Estimates for ideal, clean interfaces

LaLuO₃(100)/ZnAl₂O₄(110) / ML-estimated r2SCAN+rVV10 / work of separation 2.8 J/m²
WSi₂(001)/PtO₂(010) / ML-estimated r2SCAN+rVV10 (remark: this method failed a lab check: work of separation) / work of separation 3.8 J/m²
Pm-3m TiRu(110) on Pm-3m LuMg(100) / ML-estimated r2SCAN+rVV10 / work of separation 3.3 J/m²
Pm-3m ScRh3(111) on Pnma SrCaSi(001) / ML-estimated r2SCAN+rVV10 (remark: this method failed a lab check: work of separation) / work of separation 2.5 J/m²